tin(II) methylphosphonate (CH3O3PSn) (P21/c), (100) slab, from the bulk band edges; ML-DFT-HSE06; ionization energy 6.19 eV
LaCuO2 (R-3m), (11-20) slab, from the bulk band edges; ML-DFT-HSE06; ionization energy 4.65 eV
AgPdGaF6 (P-31c), (10-12) slab, from the bulk band edges; ML-DFT-r2SCAN; ionization energy 6.98 eV
Li2VO3 (C2/c), (001) slab, from the bulk band edges; ML-DFT-HSE06; ionization energy 3.67 eV
BaBi2O6 (P-31m), (10-11) surface, from the bulk band edges; ML-DFT-HSE06; ionization energy 8.28 eV
BaAg2SiSeS3 (P1), (001) slab, from the bulk band edges; ML-DFT-r2SCAN; ionization energy 4.57 eV
K2ZnCoF6 (P4/mmm), (112) surface, from the bulk band edges; ML-r²SCAN+U; ionization energy 6.47 eV
Ca2PO3N (Pnma), (001) slab, from the bulk band edges; ML-DFT-r2SCAN; ionization energy 3.74 eV